# Output of a DFT surrogate for possibly hypothetical materials

With ML-HSE, we obtain for Cl on O's site in BaVO2(SeO3)F (Pbca) (remark: further charges may be stable) a transition level above valence band (0/-1) of 3.6 eV. With ML-r²SCAN with HSE06 band edges, we obtain for the point defect N_S in strontium trisulfide (P-42_1m, No. 113) (remark: further charges may be stable) a transition level above valence band (0/-1) of 1.7 eV. Calculations on the point defect V_P in In2BeP2 (P6_3/mmc, No. 194) with ML-DD-RSH-CAM (remark: further charges may be stable) yield a transition level above valence band (0/-1) of 0.4 eV. With ML-DD-RSH-CAM, we obtain for the point defect Ti_i in TiSr6O8 (Fm-3m, No. 225) (remark: further charges may be stable) a transition level above valence band (0/-1) of 5.6 eV. Calculations on the point defect N_Te in BaGeTeO6 (P-6c2, No. 188) with ML-r²SCAN with HSE06 band edges (remark: further charges may be stable) yield a transition level above valence band (0/-1) of 2.5 eV. With ML-r²SCAN+rVV10 with HSE06 band edges, we obtain for the point defect Sb_Se in ordered BaSe0.8S0.2 (Immm, No. 71) (remark: further charges may be stable) a transition level above valence band (0/-1) of 1.5 eV. Calculations on N on Te's site in Cd4Te3Se (P-43m) with ML-r²SCAN+rVV10 with HSE06 band edges (remark: further charges may be stable) yield a transition level above valence band (0/-1) of 0.1 eV. With ML-HSE, we obtain for In vacancy in Tl2InTaS5 (Pnma) (remark: further charges may be stable) a transition level above valence band (0/-1) of 0.4 eV.